Machine-learning estimates, not calculations

According to surrogate r2SCAN+rVV10, P63/mcm Zr5Si3(0001) on Fm-3m Ir(111) has a work of separation of 4.92 J/m².
According to surrogate r2SCAN+rVV10, Bi(01-12) (R-3m) with a ScB12(100) (Fm-3m) overlayer has a work of separation of 1.18 J/m².
At the surrogate r2SCAN+rVV10 level, Ta(111) (Im-3m) with an Ag(110) (Fm-3m) overlayer shows a work of separation of 3.27 J/m².
At the surrogate r2SCAN+rVV10 level, SiC2N4(100) (Pn-3m) with a Ba2ZnN2(001) (I4/mmm) overlayer shows a work of separation of 1.24 J/m².
According to surrogate r2SCAN+rVV10, TiSi2(010) (Fddd) with a Sb(0001) (R-3m) overlayer has a work of separation of 0.95 J/m².
According to surrogate r2SCAN+rVV10, SiB3(010) (Imma) with a Nb2Se3(10-1) (P21/m) overlayer (remark: this method failed a lab check: work of separation) has a work of separation of 0.94 J/m².
At the surrogate r2SCAN+rVV10 level, SnF3(100) (Fm-3m) with a Co(111) (Fm-3m) overlayer (remark: this method failed a lab check: work of separation) shows a work of separation of 0.46 J/m².
At the surrogate r2SCAN+rVV10 level, Rb2ZnCl4(010) (Pnma) with a NbB(001) (Cmcm) overlayer (remark: this method failed a lab check: work of separation) shows a work of separation of 0.76 J/m².
At the surrogate r2SCAN+rVV10 level, P63/mmc Ti3SiC2(0001) on F-43m CdS(111)A (remark: this method failed a lab check: work of separation) shows a work of separation of 3.55 J/m².
At the surrogate r2SCAN+rVV10 level, TaMoN(001) (P4/nmm) with a Sb(0001) (R-3m) overlayer shows a work of separation of 0.82 J/m².
At the surrogate r2SCAN+rVV10 level, LiI(100) (Fm-3m) with a Cu3Sn(001) (Pmmn) overlayer (remark: this method failed a lab check: work of separation) shows a work of separation of 0.3 J/m².
At the surrogate r2SCAN+rVV10 level, Na(110)/LiF(001) (remark: this method failed a lab check: a work of adhesion's change between two substrates) shows a work of separation of 0.21 J/m².